Surrogate-model predictions

ML-HSE06 run on CuAu-type As₂GaIn, nearest-neighbor Be_{Ga}–Sb_{Ga} pair, compositionally ordered alloy finished: complex binding energy ((Be_{Ga}–Sb_{Ga})⁺ from Be_{Ga}⁻ + Sb_{Ga}²⁺, > 0 is attractive) = 0.52 eV